Task: estimate the ML-r²SCAN+rVV10 with HSE06 band edges result for P63mc MgTe(10-10) on Pnma Sb2S3(100).
Answer: valence band step from Sb2S3 to MgTe 0.24 eV

Task: estimate the ML-r²SCAN+rVV10 with HSE06 band edges result for an InPS4(100) [I-4]/GaN(100) [F-43m] heterostructure.
Answer: valence band step from GaN to InPS4 0.87 eV